Output of a DFT surrogate for known or invented materials (not simulated directly).

## N₁₀H₁₈O₇ [P2₁]
ML-r²SCAN+rVV10 results
energy difference between the first and second conduction bands: 0.02 eV

## CH₂N₅Ba [Pnma]
ML-r²SCAN+rVV10 results
energy difference between the first and second conduction bands: 0.01 eV

## Ca3Pb4SeCl16 [C2/m]
ML-r²SCAN+rVV10 results
energy difference between the first and second conduction bands: 0.39 eV

## Li₄Sr₂SbI₃Br₂ [P-1]
ML-r²SCAN+rVV10 results
energy difference between the first and second conduction bands: 0.36 eV

## Na2SnN2 [P-3m1]
ML-r²SCAN results
energy difference between the first and second conduction bands: 3.16 eV

## GaBiGe₇O₁₈ [P-1]
ML-r²SCAN results
energy difference between the first and second conduction bands: 2.73 eV

## BiAgSe2 [P-421m]
ML-r²SCAN+rVV10 results
energy difference between the first and second conduction bands: 0.35 eV

## Cu₈SiS₆ [Pmn2₁]
ML-r²SCAN results
energy difference between the first and second conduction bands: 0.69 eV

## Ca2ZnP6 [C2/c]
ML-r²SCAN results
energy difference between the first and second conduction bands: 0.20 eV

## cesium lithium plutonium selenide (Cs₃LiPu₂Se₆) [C2/m]
ML-r²SCAN+rVV10 results
energy difference between the first and second conduction bands: 0.04 eV

## sodium cerium oxide (NaCeO₅) [C2/c]
ML-r²SCAN+rVV10 results
energy difference between the first and second conduction bands: 0.04 eV

## Cr₂LuNd₂HO₁₀ [Ibam]
ML-r²SCAN results
energy difference between the first and second conduction bands: 0.03 eV